Approximate values from a learned model for known or invented materials (not simulated directly).

When RhGe on O-terminated diamond(111) is calculated with ML-r2SCAN, the specific interfacial energy is -2.3 J m⁻². When SrPr2MnTcSeO8 (P3) is calculated with ML-r2SCAN, the valence-band hole effective mass is 3.1 m_0. We ran ML-HSE06 on W₁₂Te₂Se₁₁S₁₁(0001) surface (No. 157) (from the bulk band edges) and found that its valence band maximum below the vacuum level is 5.3 eV. We ran ML-r²SCAN+rVV10 on Ga4SnS7 (I-4m2) and found that its bulk modulus is 35 GPa. We ran an ML model of the study of adsorption in HSE06 (starting from r²SCAN's structures) on Ga₆Pd₅Ge₆(110) surface (No. 38) and found that its E_ads of CO (HSE06) is -0.5 eV. When Zn(0001) on B-ended VB2(0001) (aluminium diboride structure) is calculated with ML-r²SCAN+rVV10 (remark: this method failed a lab check), the work of interfacial separation per unit area is 1.8 J m⁻². We ran ML-HSE06 on RbNbO₃(100) surface (No. 38) (from the bulk band edges) and found that its valence band maximum below the vacuum level is 5.2 eV. We ran ML-HSE06 on a learned potential's paths on O migration by the vacancy mechanism in Gd2O2(CN2) (P-3m1) (charge: -2, path: the easiest) and found that its migration barrier is 0.6 eV.